## Sc2MnAg3 (space group R-3m)
ML-r2SCAN meta-GGA results
ferromagnetic stabilization energy relative to the lowest competing magnetic order: -4 meV per magnetic atom

## BaIn3Sn (space group Imm2)
ML-r2SCAN meta-GGA results
imaginary part of the dielectric constant due to interband transitions at 1 eV: 27

## Ca5La10Ga4Ge7 (space group I4cm)
ML-r2SCAN meta-GGA results
spectral width of the hyperbolic regime: 0.00 eV

## t-ZrO2(001)/Ga2AsP(100) [zincblende (110)] interface
ML-r²SCAN+rVV10 results
interface dipole potential step ΔV: -0.5 eV

## CrGeTe4 (space group P2/m)
ML-r²SCAN+rVV10 results
logarithmic volume derivative of the magnetic moment: 0.4

## CsMnTiBr6 (space group C2)
ML-r²SCAN+U+rVV10 results
splitting between the top valence band and the next same-spin band: 0.51 eV

## CaV3O8 (space group Cm)
ML-r²SCAN+U results
phonon free energy at 100 K: 71 meV/atom

## Sr3Ga11 (space group Immm)
ML-r2SCAN meta-GGA results
imaginary part of the dielectric constant due to interband transitions at 2 eV: 25

## EuFe4Si12 (space group Im-3)
ML-r2SCAN meta-GGA results
zero-point energy correction: 52 meV/atom

## LuNiC2 (space group Amm2)
ML-r2SCAN meta-GGA results
spectral width of the hyperbolic regime: 0.76 eV

## Hf3Rh3In2 (space group R3m)
ML-r2SCAN meta-GGA results
maximum plasma frequency: 1.9 eV

## C2H18N8O8P2 (space group P-1)
ML-r²SCAN+rVV10 results
hole DOS mass mdh: 10 m_e

## tetragonal dibarium magnesium disilicate
ML-HSE06 hybrid DFT results
electronic part of the polarisability (αel): 16 Å³ per formula unit

## Mg2In3AlO8 (space group C2/m)
ML-HSE06 hybrid DFT results
predicted direct gap Eg^dir: 3.7 eV

## silver(I) metaphosphate (AgPO3) (space group Cm), at 300 K
ML-r2SCAN meta-GGA results
lattice thermal conductivity along the c axis: 1.0 W/m-K

## BaY2CoO5 (space group Imm2)
ML-r²SCAN+U and HSE06 results
maximum longitudinal piezoelectric coefficient e33*: 0.7 C/m2

## MgHg2PbS4 (space group Ama2)
ML-PBEsol+U results
maximum longitudinal piezoelectric strain coefficient: 25 pC/N

## Ca3Zr4GeP5Ru3 (space group Cmce)
ML-r2SCAN meta-GGA results
Curie-Weiss temperature θCW: 63 K

## VSF3 (space group P2_1/c), at 300 K
ML-r²SCAN+rVV10 results
ω at 50% κph accumulation: 49 1/cm

## Sr2Au9Bi (space group P1)
ML-r2SCAN meta-GGA results
shear wave velocity: 1.16 km s⁻¹

## Y2Mn3Sn (space group Cm)
ML-r2SCAN meta-GGA results
localized surface plasmon resonance quality factor −ε1/ε2 at 633 nm: 0.0

## tantalum(V) fluoride (TaF5) (space group I4/m)
ML-r²SCAN + SOC results
VB spin splitting: 0.0 meV

## SrSi3SnTe3O6 (space group P-6c2)
ML-r2SCAN meta-GGA results
hole effective mass mh* in the (001) plane: 1.9 m_e

## Ta3VMn2 (space group P4/mmm)
ML-r2SCAN meta-GGA results
imaginary part of the dielectric constant due to interband transitions at 3 eV: 24